Surrogate-model predictions

| crystal | system | functional | result |
|---|---|---|---|
| polar orthorhombic HfO2 | C_i defect with substitutional Na on the Hf site as its nearest neighbour | ML-estimated HSE06 | energy lowering upon pairing, Na_Hf(-3) + C_i(0) → Na_Hf–C_i(-3) 0.85 eV |
| 4H-SiC | Ge at a site normally held by C immediately neighbouring Sc substituting for C | surrogate HSE06 | binding energy when E_F lies at mid-gap 0.25 eV |